1. Ag2Cd3O4 (P3m1): ML-r²SCAN total magnetic moment per atom 0.00 μ_B/atom
2. AgPdRh₁₀Au₈Se₈ (P1): ML-r2SCAN+D4 total magnetic moment per atom 0.00 μ_B/atom
3. AgMnO₃ (Im3̄): ML-r2SCAN+U total magnetic moment per atom 0.62 μ_B/atom
4. LiSr₃SbO₆ (R3̄c): ML-r²SCAN total magnetic moment per atom 0.00 μ_B/atom
5. Al₅OC₄ (I4/m): ML-r²SCAN total magnetic moment per atom 0.00 μ_B/atom
6. Sr₂HfZr₂S₂O₆ (Pbca): ML-r²SCAN total magnetic moment per atom 0.00 μ_B/atom
7. Ra₃TeO₆ (R3̄): ML-r2SCAN+rVV10 total magnetic moment per atom 0.00 μ_B/atom
8. Zr2Fe3Cu5 (Cm): ML-r²SCAN total magnetic moment per atom 0.42 μ_B/atom
9. Mn₂Ni₉Bi (P4/mmm): ML-r2SCAN+rVV10 total magnetic moment per atom 1.04 μ_B/atom
10. SmMn6Sn6 (P6/mmm): ML-r²SCAN (remark: 4f moments left out) total magnetic moment per atom 0.00 μ_B/atom
11. Ta₂Pt₂C (P3̄m1): ML-r²SCAN total magnetic moment per atom 0.00 μ_B/atom
12. trirutile Cr₂TeO₆: ML-HSE06 total magnetic moment per atom 0.00 μ_B/atom